Estimates from a network trained on simulations (not calculations):

We ran ML-r²SCAN on O-terminated diamond(001) covered by TiCu₂Al and found that its interfacial energy σ is -4.33 J/m².
When triclinic C₉H₁₄AgN₃O₅ (space group #2) is calculated with ML-r²SCAN and r²SCAN+rVV10, the high-frequency dielectric constant ε∞ is 2.81.
We ran ML-r²SCAN with HSE06 band edges on Br_Se in tetragonal ThOSe (space group #129) (at the chemical potential limit most favorable to the defect) (remark: further charges may be stable) and found that its formation energy ΔEf with the Fermi level at the center of the bandgap is -1.04 eV.
We ran ML-r²SCAN on monoclinic Tb₂GeBr₅N₃(3 1 2̄) surface (space group #12) and found that its surface energy σ is 0.13 J/m².
When trigonal BaSrPt₂O₆ (space group #157) is calculated with ML-r²SCAN, the conduction-band effective mass is 2.45 mₑ.
When amorphous 30.3B₂O₃·59.2SiO₂·10.6Y₂O₃ is calculated with ML-r²SCAN+rVV10 (remark: a learned potential made the glass), the tensile modulus is 56 GPa.
When amorphous 68.8TiO₂·25.4ZnO·5.8In₂O₃ is calculated with ML-r²SCAN+rVV10 (remark: a learned potential made the glass), the energy of formation from the elements is -2.87 eV atom⁻¹.
When triclinic Cs₃RbSn₂Se₄O₂ (space group #2) is calculated with ML-r²SCAN+rVV10, quasi-harmonic to first order, the r²SCAN orientation-averaged coefficient of linear thermal expansion at 300 K is 27.0 ppm/K.
When hexagonal Sr₃Ge₄ (space group #176) is calculated with ML-r²SCAN, the mh is 1.10 mₑ.
When tetragonal Ca₅Pd₂Bi(1 1 0) surface (space group #140) is calculated with ML-r²SCAN, the surface energy σ is 0.68 J/m².
When an AlₓGa₁₋ₓAs (x = 0.75)/AlₓGa₁₋ₓAs (x = 0.1875) heterostructure (substrate: Al₀.₂₅Ga₀.₇₅P(001)) is calculated with ML-HSE06 + SOC (remark: this method failed a lab check), the conduction band step from Al₀.₇₅Ga₀.₂₅As to Al₀.₁₈₇₅Ga₀.₈₁₂₅As is 0.30 eV.
When F4̄3m GaP(110) on I4/mcm SrS₂(100) is calculated with ML-r²SCAN+rVV10 (remark: this method failed a lab check), the interfacial work of separation is 0.81 J/m².
We ran ML-r²SCAN+rVV10, quasi-harmonic to first order on InAl2Sb3 (space group P-4m2) and found that its r²SCAN orientation-averaged coefficient of linear thermal expansion at 300 K is 5.0 ppm/K.
We ran ML-r²SCAN on TiGd3C4 (space group Pm-3m) and found that its orientation-averaged linear expansion coefficient α(300 K) is 8.8 ppm/K.
We ran ML-r²SCAN+rVV10 with HSE06 band edges on monolayer GaSe on NbS2 (remark: this method failed a lab check) and found that its n-type SBH is 2.46 eV.
When orthorhombic SrTa₈O₁₄ (space group #55) is calculated with ML-r²SCAN, the isotope-pure κph at T = 300 K, averaged over directions (BTE, r2SCAN) is 5.2 W/m-K.
We ran ML-r²SCAN+rVV10 on Cu(111) on Si3N4(0001) (β-silicon nitride structure) (remark: this method failed a lab check) and found that its interfacial work of separation is 1.70 J/m².
We ran ML-HSE06 with spin-orbit coupling on orthorhombic Ba₃Ga₂N₄ (space group #52) and found that its estimated energy gap is 2.49 eV.
We ran ML-r²SCAN on Ga at infinite dilution in β-Ca and found that its ΔH_sol (elemental solute reference) is -0.30 eV.
We ran ML-HSE06 + SOC on an InₓGa₁₋ₓP (x = 0.6875)/In₀.₂₅Ga₀.₇₅As₀.₁₂₅P₀.₈₇₅ heterostructure (substrate: GaP(110)) (remark: this method failed a lab check) and found that its valence band step from In₀.₂₅Ga₀.₇₅As₀.₁₂₅P₀.₈₇₅ to In₀.₆₈₇₅Ga₀.₃₁₂₅P is 0.09 eV.
We ran ML-r²SCAN on monoclinic HfV₄ (space group #12) and found that its Drude plasma energy ħΩ_p is 2.48 eV.
We ran ML-r²SCAN with HSE06 band edges on Rh_Ca in Ca₃Al₂Si₃O₁₂ garnet (remark: further charges may be stable) and found that its charge-state transition level (0/−) referenced to the VBM is 5.34 eV.
We ran ML-r²SCAN with HSE06's shift on amorphous Si₂₆As₃₉Se₃₅ (remark: a learned potential made the glass; this method failed a lab check) and found that its estimated Tauc band gap is 1.70 eV.
When amorphous Sn₄₇S₅₃ is calculated with ML-r²SCAN with HSE06's shift (remark: a learned potential made the glass; this method failed a lab check), the estimated Tauc band gap is 1.03 eV.
When O migration by the vacancy mechanism in ZrO2 (space group P42/mnm) (charge: -2, path: the easiest) is calculated with ML-r²SCAN on a learned potential's paths, the diffusion barrier is 1.11 eV.
We ran ML-r²SCAN+rVV10 with HSE06 band edges on the Pmc2₁ AlInN₂(010) [wurtzite (10-10)]/R3̄m ScAlCO(011̄2) heterointerface and found that its valence band step from ScAlCO to AlInN₂ is -2.00 eV.
When Pm3̄m SrMg(110) on P3₂21 SiO₂(011̄1), lattice match 2 is calculated with ML-r²SCAN+rVV10 (remark: this method failed a lab check), the interfacial work of separation is 2.36 J/m².
When amorphous As23Ga23Ge9Se45 is calculated with an ML model of a learned potential, the density ρ is 4.60 g/cm³.
We ran ML-r²SCAN on tetragonal Na₃Os₅Pb₂(0 0 1) surface (space group #129) and found that its WF is 2.66 eV.
When amorphous Zr₀.₉₁La₀.₀₉O₀.₈₇₈N₀.₇₁₈ is calculated with ML-r²SCAN+rVV10 (remark: a learned potential made the glass), the density ρ is 5.64 g/cm³.
When monoclinic Hf₂TiSn₄F₂₀ (space group #8) is calculated with ML-r²SCAN+rVV10 (remark: without LO-TO splitting), the highest-frequency Γ mode without LO–TO splitting is 664 cm⁻¹.
We ran ML-r²SCAN on trigonal Fe₂As₃Ge(101̄4) surface (space group #164) and found that its WF is 4.77 eV.